Surrogate-model predictions

- α-quartz SiO2, interstitial K as a nearest neighbour of the Cu_i defect: surrogate HSE06 energy lowering upon pairing, Cu_i(-1) + K_i(-1) → Cu_i–K_i(-2) 0.01 eV
- AlAs (aluminum arsenide), selenium incorporated on the arsenic sublattice paired with vanadium at an interstitial site: ML-estimated DFT-HSE06 E_b for Se(As)^{•} + vanadium(i)^{×} ⇌ (Se(As)–vanadium(i))^{•} (positive = bound) 0.23 eV
- wurtzite AlN, Ba on the Al sublattice and a single Cl atom replacing N side by side: ML-HSE06 (remark: shallow levels aren't counted) ε(+1/0) referenced to the valence band edge 5.18 eV
- rhombohedral LaAlO3, As on O's site next to B on La's site: surrogate HSE06 (remark: shallow levels aren't counted) transition level above valence band (+3/+1) 2.08 eV
- ZnS (F-43m), Br atom at an interstitial site with charge +3, zinc-blende: surrogate r2SCAN migration barrier 1.17 eV
- bulk 2H-WS2, interstitially diffusing Cu in charge state +2: ML-predicted r2SCAN kinetic barrier to long-range diffusion 0.89 eV
- bulk hexagonal BN, Fe_B substitutional defect and the As_N substitutional defect side by side: ML-predicted HSE06 (remark: shallow levels aren't counted) charge transition level (0/-1) below the conduction band minimum 1.95 eV
- Hf0.5Zr0.5O2 in hafnia's polar orthorhombic form, with Hf and Zr in alternate (001) planes, nearest-neighbor pair of interstitial sodium and carbon on the oxygen site: ML-predicted HSE06 (remark: shallow levels aren't counted) +5/+3 level, VBM-referenced 2.75 eV